Neural-network predictions for real and hypothetical materials (not simulated directly).

Formula; Space group; Method; Predicted bandgap [eV]
Ba2YNiPO3; P4/nmm; ML-GW (G0W0 from HSE06); 0.90
RhAsS4; No. 12; ML-DD-RSH-CAM with spin-orbit coupling; 1.39
P2O5; P4/nmm; ML-GW (G0W0 from r²SCAN); 8.86
Si4Se7O; No. 111; ML-HSE06 with spin-orbit coupling; 2.59
Sn6Ga8Ge3As4; No. 54; ML-hybrid DFT (HSE06); 0.39
TaLuYAsO8; No. 14; ML-G0W0 with spin-orbit coupling; 5.93
InGdRa20As4Se16; No. 12; ML-hybrid DFT (HSE06); 1.45
Cu2BaGeTe4; No. 40; ML-hybrid DFT (HSE06); 0.82
ZnVTe4; Pmn21; ML-hybrid DFT (HSE06); 0.00
Zn2OCl2; P-1; ML-hybrid DFT (HSE06); 4.41
Sc2ZnS4 thiospinel; -; ML-G0W0 with spin-orbit coupling; 1.86
TcTl2FrBr8; No. 10; ML-hybrid DFT (HSE06); 0.16
YBe2N2; No. 194; ML-GW (G0W0 from r²SCAN); 1.07
Si10H13N3O3; No. 51; ML-hybrid DFT (HSE06); 3.73
Ba3Na5KO6; No. 70; ML-hybrid DFT (HSE06); 3.81
MnGdAgTe3; No. 63; ML-hybrid DFT (HSE06); 1.51
Ti2GaRbO6; No. 107; ML-hybrid DFT (HSE06); 4.59
Sc8Sb4S3; No. 12; ML-hybrid DFT (HSE06); 0.00
Sr2H3Cl; P-3m1; ML-hybrid DFT (HSE06); 3.01
Sr4SbAsO; No. 107; ML-GW (G0W0 from r²SCAN); 2.27
Ti2Hf4Y2Ba7O22; No. 140; ML-hybrid DFT (HSE06); 4.16
lead(II) metasilicate (PbSiO3); No. 15; ML-G0W0 with spin-orbit coupling; 5.19
Mn12Ge11SiO36; No. 1; ML-hybrid DFT (HSE06); 2.76
LiGaSn2V6; Cc; ML-HSEsol; 0.48
Cu2Li2TeS3; No. 160; ML-DD-r²SCANH with spin-orbit coupling; 1.06
SbAs3Te6; No. 8; ML-HSEsol; 0.52
Zn14InGa3O20; P2/m; ML-hybrid DFT (HSE06); 2.53
WNa3RbS4; No. 6; ML-hybrid DFT (HSE06); 1.29
C18H38Cl4CrO4Mg2; No. 2; ML-hybrid DFT (HSE06); 3.66
ZnV2O6; No. 156; ML-hybrid DFT (HSE06); 3.32
Al2LaLu2O7; No. 139; ML-hybrid DFT (HSE06); 0.00
In2Ba3O5F2; No. 139; ML-hybrid DFT (HSE06); 3.26